# A fitted model's guesses for known or invented materials (not simulated directly)

We ran ML-r2SCAN+rVV10 on CuAsTe<sub>3</sub> (space group Cmc2<sub>1</sub>, No. 36) and found that its Poisson's ratio is 0.357.
When HfU<sub>3</sub>Bi<sub>2</sub>P<sub>2</sub> (hafnium uranium bismuth phosphide) (space group P3m1, No. 156) is calculated with ML-r²SCAN, the Poisson's ratio is 0.260.
When BiInWO<sub>6</sub> (bismuth indium tungsten oxide) (space group P-31c, No. 163) is calculated with ML-r²SCAN, the Poisson's ratio is 0.312.
When the V-Co-Pt compound VCo<sub>4</sub>Pt<sub>3</sub> (space group Immm, No. 71) is calculated with ML-r²SCAN, the Poisson's ratio is 0.300.
When Rb2Cu2TiSe4 (space group P42/mcm) is calculated with ML-r2SCAN+rVV10, the Poisson's ratio is 0.249.
We ran ML-r²SCAN on VRu5Hg4 (space group P4/mmm) and found that its Poisson's ratio is 0.355.
When ScHf<sub>5</sub>C<sub>4</sub> (scandium hafnium carbide) (space group C2/m, No. 12) is calculated with ML-r²SCAN, the Poisson's ratio is 0.246.
When Be<sub>9</sub>Br<sub>11</sub>FN<sub>4</sub> (space group P-1, No. 2) is calculated with ML-r2SCAN+rVV10, the Poisson's ratio is 0.274.
We ran ML-r²SCAN on Sr4SmTi4GaO14 (space group P-1) and found that its Poisson's ratio is 0.273.
When La2Ga4AsP3 (space group P-4m2) is calculated with ML-r²SCAN, the Poisson's ratio is 0.307.
When TaInAl2 (space group I4/mmm) is calculated with ML-r²SCAN, the Poisson's ratio is 0.218.
We ran ML-r²SCAN on ZrPt<sub>9</sub>Sb<sub>2</sub> (zirconium platinum antimonide) (space group Cm, No. 8) and found that its Poisson's ratio is 0.393.
When the Sc-Mn-Cu-In compound Sc<sub>4</sub>MnCu<sub>2</sub>In (space group R-3m, No. 166) is calculated with ML-r²SCAN, the Poisson's ratio is 0.297.
We ran ML-r²SCAN on Ca<sub>3</sub>La<sub>3</sub>Ge<sub>4</sub> (calcium lanthanum germanide) (space group Amm2, No. 38) and found that its Poisson's ratio is 0.215.
When C<sub>18</sub>H<sub>26</sub>K<sub>2</sub>N<sub>2</sub>O<sub>4</sub>Fe<sub>4</sub> (space group P-1, No. 2) is calculated with ML-r2SCAN+rVV10, the Poisson's ratio is 0.302.
When the Hf-Nb-Os compound HfNbOs<sub>4</sub> (space group Fm-3m, No. 225) is calculated with ML-r²SCAN, the Poisson's ratio is 0.313.